A fitted model's guesses for possibly hypothetical materials (not calculations):

tetragonal HfO2, niobium-on-hafnium substitution, in the growth that favours it most; ML-r2SCAN with HSE06 band edges (remark: further charges may be stable); formation energy with Fermi level in mid gap 0.4 eV
YPt3B in P4mm; ML-r²SCAN; resistivity at 300 K 8 μΩ cm